These calculated values have been blurred a little, so none is exact

At the approximate HSE06 level, a Nb atom occupying a Hf site paired with Si at a Hf site in monoclinic HfO2 [P21/c] shows an association energy for Nb_Hf(-1) + Si_Hf(-1) → Nb_Hf–Si_Hf(-2) of -0.52 eV.
According to approximate HSE06, the Al-on-Ga substitution immediately neighbouring a single N atom replacing O in β-Ga2O3 (remark: Al_Ga–N_O(+5) may not be converged; the host may rearrange around Al_Ga–N_O(+5)) has a binding energy evaluated at the host's own trapped hole's level of 0.06 eV.